Values estimated by a neural network for possibly hypothetical materials:

1. monoclinic CdIn$_4$P$_8$Pt$_2$S$_{13}$ [P2$_1$], (10$\bar{1}$) surface, from the bulk band edges: ML-HSE06 ionization energy 5.96 eV